Estimates, from a fitted model

For each compound: ML-estimated work function [eV]; ML-estimated hardness [gigapascals]; ML-estimated melting temperature [K]
PbRbCl3 | 4.60, 0.39, 728
AlTlS2 | 5.18, 1.2, 1148
RuSi0.36P2Te0.64 | 5.20, 10, 1477
Y6CoS2 | 2.92, 3.9, 1622
HfB0.0455C0.8645 | 3.81, 23, 3660
MoK2Si6 | 3.16, 5.4, 1268
Ho2Br3 | 3.29, 1.7, 1259